Surrogate-model predictions for materials that may not exist

ML-r²SCAN+U run on BaScFeO4 in Pnma finished: largest spin magnetic moment in an atom-centered sphere = 3.9 Bohr magnetons
ML-DFT (r2SCAN) run on CaBi2PdO6 in R3 finished: max. thickness-mode k² = 30.3 %
ML-r²SCAN with HSE06 band edges run on Li2CdSnS4 in Pmn21, Co dopant on a Sn site, at the allowed chemical potentials that minimize its formation energy (remark: further charges may be stable) finished: energy of formation for net charge 0 with the electron chemical potential at the VBM = 1.6 eV
ML-DFT (r2SCAN) run on GdV6Se6 in Cmcm finished: net magnetic moment μ = 0.00 μ_B/atom
ML-r²SCAN shifted to the HSE06 gap run on BaCaO2 in C2/m finished: direct optical absorption onset E_onset at 10 μm⁻¹ = 5.1 eV
ML-DFT (r2SCAN) run on CrTiZrS4 in Cm finished: vib. free energy (600 K) = -104 meV atom⁻¹
ML-r²SCAN+rVV10 run on La4Ge2SeS in P2/m (remark: probably metallic, and in good metals electrons carry most of the heat) finished: minimum lattice contribution to the thermal conductivity = 0.56 W/m·K
ML-DFT (r2SCAN) run on ZrTi3O8 in P2/c finished: density = 4.8 g/cc
ML-DFT (r2SCAN) run on CaYPd in C2/m finished: lightness (L*) = 80
ML-DFT (r2SCAN) run on MnFe7Al8 in Pm-3m finished: imaginary part of the interband dielectric function at 0.75 eV = 40
ML-DFT (r2SCAN) run on RuIn2 in P4/mmm finished: imaginary part of the interband dielectric function at 3 eV = 7.3
ML-r²SCAN+rVV10 with HSE06 band edges run on Mg2Ge(110) (Fm-3m)/Ga2O3(100) (C2/m) heterojunction finished: ΔEc (Mg2Ge relative to Ga2O3) = 0.3 eV
ML-r²SCAN+rVV10 run on Zr3H4CN4O4 in P4bm finished: energy offset of the second conduction band from the first = 0.1 eV
ML-r²SCAN+rVV10 run on K2TlCuCl5 in P4/mmm finished: unscreened Drude plasma frequency ħω_p = 1.6 eV
ML-r²SCAN+rVV10 run on Ba3Ca3P3N in R-3 finished: ab-plane effective electron mass = 0.6 m0
ML-hybrid DFT (HSE06) run on AgAuAl2S4 in I-42m, Al vacancy (remark: further charges may be stable) finished: charge-state transition level (1+/0) under the CBM = 1.8 eV